Surrogate-model predictions

Compound, System, Functional, Binding energy (positive if they attract) (Be_Hf(-1) + v_Hf(0) → Be_Hf–v_Hf(-1)) [eV]
m-HfO2, beryllium–vacancy defect pair (Be_Hf–V_Hf), ML-HSE06, 1.45